Surrogate-model predictions

| Formula | Symmetry | System | Theory | Result |
|---|---|---|---|---|
| rhombohedral perovskite LaAlO3 | - | Ga_{La}-Be_{i} pair | estimated DFT-HSE06 | association energy (Ga_{La}^{-2} + Be_{i}^{+2} -> (Ga_{La}-Be_{i})^{0}, > 0 is attractive) 2.17 eV |
| diamond (C) | - | vanadium on a lattice site next to an oxygen interstitial | ML-estimated DFT-HSE06 | association energy (vanadium_{C}^{0} + O_{i}^{0} -> (vanadium_{C}-O_{i})^{0}, > 0 is attractive) 1.91 eV |
| β-Si3N4 | P63/m | Ta on Si's site next to interstitial C | surrogate DFT-HSE06 | association energy (Ta_{Si}^{+1} + C_{i}^{+1} -> (Ta_{Si}-C_{i})^{+2}, > 0 is attractive) -0.14 eV |
| low quartz (SiO2) | - | Ge_{Si}-I_{O} pair | ML-DFT-HSE06 | association energy (Fermi level in the middle of the gap, > 0 is attractive) 0.47 eV |
| GaN | - | Hf_{Ga}-Te_{N} pair | ML-estimated DFT-HSE06 | association energy (Hf_{Ga}^{+1} + Te_{N}^{+1} -> (Hf_{Ga}-Te_{N})^{+2}, > 0 is attractive) -0.57 eV |
| ZnO | - | Ag_{Zn}-C_{i} pair | surrogate DFT-HSE06 | association energy (Ag_{Zn}^{0} + C_{i}^{+1} -> (Ag_{Zn}-C_{i})^{+1}, > 0 is attractive) 1.7 eV |
| CdTe | - | Be_{Cd}-Sr_{Cd} pair | estimated DFT-HSE06 | association energy (neutral pair from neutral constituents, > 0 is attractive) 0.21 eV |
| GaSb | - | Mo_{Ga}-P_{Ga} pair | estimated DFT-HSE06 | association energy (Mo_{Ga}^{+1} + P_{Ga}^{0} -> (Mo_{Ga}-P_{Ga})^{+1}, > 0 is attractive) 0.45 eV |